| Crystal | Space group | Method | Maximum longitudinal piezoelectric strain constant [pC/N] |
|---|---|---|---|
| ordered GaP0.125As0.875 | F-43m, cubic | ML-r2SCAN | 2.4 |
| Cd5O9 | P1, triclinic | ML-r2SCAN+U and HSE06 | 15.3 |
| ordered AlSb0.75As0.25 | I-42m, tetragonal | ML-r2SCAN+rVV10 and r2SCAN | 1.3 |
| MgAl2Te4 | I-4, tetragonal | ML-r2SCAN+rVV10 and r2SCAN | 2.9 |